Estimated by a model fitted to DFT

4H-SiC in P6₃mc, hexagonal, Al–Co defect pair (Al_Si–Coᵢ) | surrogate DFT-HSE06 (remark: shallow levels aren't counted) | transition level above valence band (0/-1) 3.01 eV
baddeleyite-type HfO₂, As–H defect pair (As_O–Hᵢ) | estimated DFT-HSE06 (remark: shallow levels aren't counted) | transition level above valence band (+4/+2) 1.76 eV